Estimates, from a fitted model

Columns: ML-estimated tensile modulus [GPa]; ML-estimated modulus of compression [GPa]; ML-estimated heat conductivity [W/(cm K)]; ML-estimated volume per atom [Å³]
In₄S₃ | 49.6, 34, 0.010, 25.3
YbErLuCoGe4O14 | 156, 150, 0.035, 12.43
Yb₁.₆Sc₀.₄Si₂O₇ | 193, 150, 0.039, 12.29
Sr₅Ho₈Mn₄O₂₁ | 164, 130, 0.020, 13.74
Nb₀.₄Ti₀.₆Ir₂ | 391, 280, 0.25, 14.77
Ti2Al2C3O | 331, 200, 0.15, 10.49
trigonal In₀.₂₃₄₃Al₂.₆₉₄₂Ni₂.₀₄₉₅Fe₀.₀₂₂ (space group P-3m1, No. 164) | 221, 140, 0.63, 13.84
Bi₃Ta₂S₆ | 54, 61, 0.015, 23.6
monoclinic Na₇TaS₆ (space group Pc, No. 7) | 36.4, 27, 0.011, 22.7
BaP2C2O2 | 31.0, 27, 0.024, 18.49
Mg₂BiSbO₆ | 171, 120, 0.024, 12.23
La2MgSi2 (space group P4/mbm) | 106, 65, 0.036, 25.2
CrS₀.₀₁₉₄O₀.₉₅₀₆ | 174, 160, 0.10, 10.24
Tb₀.₀₀₆₆Fe₀.₀₁₅₄Ni₂.₀₄₉₅Al₂.₉₂₈₅ | 233, 140, 0.70, 13.60
Ti₀.₈₂Hf₀.₁₈C | 443, 240, 0.34, 10.94
Ti6Si2Ge | 233, 140, 0.22, 15.91
Si₂CS | 104, 49, 0.39, 15.54
CaNi3O4 | 210, 170, 0.11, 10.13
Cd₂Se₃S₂ | 41.8, 34, 0.009, 24.6
MoC | 546, 350, 1.3, 10.25
Ce3Nd4Cd2Ni6Ge10 | 125, 90, 0.08, 19.38
Ta₀.₇Sb₀.₃ | 184, 150, 0.071, 19.03
HoSbS₄ | 54, 47, 0.015, 23.5
Ga9Cu13 | 133, 110, 0.69, 13.60